crystal, space group, functional, resistivity–mean free path product along the best axis [×10⁻¹⁶ Ω m²]
LaMn6Ge6, "P6/mmm, no. 191", ML-r2SCAN, 23.9